InVO4 (P-1), (100) surface by ML-r²SCAN → VBM depth below vacuum 7.6 eV
NaLaSe2 (R-3m), (02-21) surface by ML-r²SCAN → VBM depth below vacuum 5.1 eV
Al2Cr3O12 (Pbcn), (100) surface by ML-r2SCAN+U+rVV10 → VBM depth below vacuum 8.5 eV
BaCo2GeO6 (R-3c), (0001) surface by ML-r²SCAN → VBM depth below vacuum 2.2 eV
AlBO3 (Pna21), (100) surface by ML-r²SCAN → VBM depth below vacuum 7.5 eV
AsN (arsenic nitride) (Pca21), (010) surface by ML-r²SCAN → VBM depth below vacuum 5.6 eV
PtCs6Se2 (R-3), (0001) surface by ML-r2SCAN+rVV10 → VBM depth below vacuum 2.4 eV
ZnHfTeO6 (P42nm), (100) surface by ML-r²SCAN → VBM depth below vacuum 7.9 eV
CrSF (C2/m), (11-3) surface by ML-r2SCAN+rVV10 → VBM depth below vacuum 6.1 eV
Ba2LaSbO6 (P-1), (010) surface by ML-r2SCAN+U+rVV10 → VBM depth below vacuum 4.8 eV
SnSi2O6 (P42/mnm), (110) surface by ML-r2SCAN+rVV10 → VBM depth below vacuum 7.9 eV
KNaCeCl6 (P-31c), (11-23) surface by ML-r2SCAN+rVV10 → VBM depth below vacuum 7.6 eV
YNb3Se6 (P63/mcm), (11-20) surface by ML-r²SCAN → VBM depth below vacuum 4.6 eV
Y2Be2TiO7 (C2/c), (110) surface by ML-r²SCAN → VBM depth below vacuum 6.3 eV
LiBeCr(PO4)2 (P3), (11-20) surface by ML-r2SCAN+U+rVV10 → VBM depth below vacuum 7.1 eV
Ca2ZnO3 (Immm), (100) surface by ML-r²SCAN → VBM depth below vacuum 4.3 eV
Tl2CrO4 (thallium chromate) (C2/m), (20-1) surface by ML-r2SCAN+rVV10 → VBM depth below vacuum 5.7 eV
Ba8Hf3Ta4O24 (I4/mmm), (110) surface by ML-r2SCAN+U → VBM depth below vacuum 5.7 eV
Sr2CdSbP (Cmc21), (110) surface by ML-r²SCAN → VBM depth below vacuum 3.4 eV
Li2Sc2HfS6 (C2/m), (110) surface by ML-r²SCAN → VBM depth below vacuum 6.0 eV
SbOBr (antimony oxybromide) (Pnma), (101) surface by ML-r2SCAN+rVV10 → VBM depth below vacuum 6.3 eV
CsCd4SbI2Cl3 (P1), (010) surface by ML-r2SCAN+rVV10 → VBM depth below vacuum 5.1 eV
BaY3GaO7 (P-1), (11-2) surface by ML-r²SCAN → VBM depth below vacuum 5.6 eV
LiNiOsO4 (Imma), (110) surface by ML-r²SCAN → VBM depth below vacuum 4.8 eV